# ML estimates for known or invented materials (not first-principles results)

According to ML-DFT-r2SCAN, Ta3Sn4H9Ru2 in P4/mmm has a B_0 of 117 GPa.
At the ML-r2SCAN+rVV10 with HSE06 band edges level, I-42d ZnGeP2(100) on Cm InGa3N4(010) [wurtzite (11-20)] shows a hole barrier from ZnGeP2 into InGa3N4 of 1.12 eV.
According to ML-HSE06 + SOC, Al0.9375In0.0625Sb/GaP0.6875As0.3125 grown on Al0.4375Ga0.5625As0.625Sb0.375(110) (remark: this method failed a lab check) has a hole barrier from In0.0625Al0.9375Sb into GaAs0.3125P0.6875 of 0.67 eV.
According to ML-r2SCAN+rVV10, RbKGeSeS2 in P21 has an E_f of -1.07 eV atom⁻¹.
At the ML-DFT-r2SCAN level, MnSb in Pnma shows a direction-averaged coefficient of linear thermal expansion (CLTE) at room temperature of 17.9 ppm/K.
At the ML-DFT-r2SCAN level, Hf3CFe2 in Cmcm shows an intrinsic resistivity at 300 K of 75 μΩ·cm.
According to ML-DFT-r2SCAN, the (001) surface of SrIn8Al4 in I4/mmm has a γ_surf of 0.49 J/m².
According to ML-DFT-r2SCAN, Se and Mo on each other's sites in Mo9Se2 in Pbam (charge: 0) has a site-exchange energy for two neighboring atoms of 2.79 eV.
At the ML-DFT-r2SCAN level, Ra2SiSb4 in I-42d shows a static dielectric constant of 19.6.
At the ML-DFT-r2SCAN level, crystalline Ag3Ta on top of a-HfO2 (remark: a learned potential made the glass; this method failed a lab check) shows an effective work function (EWF) of 3.94 eV.
According to ML-DFT-r2SCAN, a (0001)-oriented TiCoPd surface in P63/mmc has a meta-GGA (r2SCAN) adsorption energy for *O of -1.25 eV.
At the ML-r2SCAN+rVV10 level, Li3NbSe2S2 in P-3m1 shows a m_e* of 0.68 mₑ.
At the ML-DFT-r2SCAN level, Dy4AgOAl2 in R-3m (remark: 4f levels left out) shows an estimated bandgap of 0.00 eV.
According to ML-r2SCAN+rVV10, V(100) grown on CaSe(100) (remark: this method failed a lab check) has a work of separation of 1.14 J/m².
According to ML-DFT-r2SCAN, a (201)-oriented Ba10Re2Tc3O20 surface in P-4 (from the bulk band edges) has an E_vac − E_VBM of 2.38 eV.
At the ML-DFT-r2SCAN level, Ba2MnBi5O15 in R3 shows an E_f of -1.58 eV atom⁻¹.
According to ML-r2SCAN+U+rVV10, La2CoO4 in Cmce has an estimated bandgap of 2.31 eV.
According to ML-DFT-r2SCAN, a (001)-oriented Er13FePtBr22 surface in P4/mmm has a γ_surf of 0.11 J/m².
According to ML-DFT-r2SCAN, a (01-1)-oriented K5Cu3O4 surface in P-1 has an E_vac − E_VBM of 2.14 eV.
At the ML-DFT-HSE06 level, ZrTe8O23 in P1 shows an E_f of -1.09 eV atom⁻¹.
At the ML-DFT-HSE06 level, CsBaVF6 in Imma shows an ion-clamped dielectric constant of 2.22.
According to ML-r2SCAN with HSE06 band edges, an O self-interstitial in Bi2Ti2O7 in P21 (remark: further charges may be stable) has an acceptor level (1−/0) above E_v of 1.48 eV.
According to ML-DFT-HSE06, SrP7O12 in C2/c has an estimated bandgap of 1.28 eV.
At the ML-DFT-r2SCAN level, the (110) surface of La2Ir5PdB2 in P4/mbm shows a workfunction of 3.39 eV.
At the ML-DFT-r2SCAN level, the MgB2/AlGaN2(000-1) metal-semiconductor junction shows a specific interface energy γ_i of 0.26 J/m².
At the ML-DFT-r2SCAN level, amorphous Si26.2Y12.3O43.1N18.5 (remark: a learned potential made the glass) shows an energy of formation per atom of -2.58 eV atom⁻¹.
At the ML-r2SCAN+rVV10 level, amorphous aluminum-silicon-sulfur (18 at.% Al, 57 at.% Si and 25 at.% S) (remark: a learned potential made the glass) shows a density (d) of 2.75 g/cc.
According to ML-r2SCAN+rVV10, LaGaTeO6 in P42nm has a B_0 of 168 GPa.
At the ML-DFT-r2SCAN level, amorphous Si62Ti38 oxynitride with 20% N (remark: a learned potential made the glass) shows a static relative permittivity ε_r of 9.5.
At the ML-r2SCAN+rVV10 level, I4/mmm Pt2Si(100) on P213 CoSi(100) (remark: this method failed a lab check) shows a work of separation of 3.04 J/m².
According to ML-r2SCAN with HSE06 band edges, Ru on H-terminated diamond(111) (remark: this method failed a lab check) has an n-type Schottky barrier of 4.67 eV.
At the ML-DFT-r2SCAN level, Mg12Zn7Al2 in Cmmm shows a plasma frequency of 5.69 eV.